## tetragonal ZrO2 (101) with a Ti5Si4 (001) overlayer
ML-r2SCAN+rVV10 results
remark: this method failed a lab check
interfacial work of separation: 1.9 J/m2

## Pt (111) with a K (110) overlayer
ML-r2SCAN+rVV10 results
remark: this method failed a lab check
interfacial work of separation: 1.8 J/m2

## ZrSiO4 (110) with a FeRh (100) overlayer
ML-r2SCAN+rVV10 results
remark: this method failed a lab check
interfacial work of separation: 1.4 J/m2

## CuGaSe2 (110) with a Zr2Ni (211) overlayer
ML-r2SCAN+rVV10 results
remark: this method failed a lab check
interfacial work of separation: 2.4 J/m2

## I41/amd Mo2N(001) on R3m InSe(0001)
ML-r2SCAN+rVV10 results
remark: this method failed a lab check
interfacial work of separation: 1.1 J/m2

## Cu2ZnGeTe4 (001) with a ZrRh3 (100) overlayer
ML-r2SCAN+rVV10 results
remark: this method failed a lab check
interfacial work of separation: 3.0 J/m2

## TaMoN (001) with a FeB (110) overlayer
ML-r2SCAN+rVV10 results
remark: this method failed a lab check
interfacial work of separation: 2.6 J/m2

## C2/m SrBi2O4(100) on I4/mmm Ca2ZnN2(110)
ML-r2SCAN+rVV10 results
remark: this method failed a lab check
interfacial work of separation: 0.5 J/m2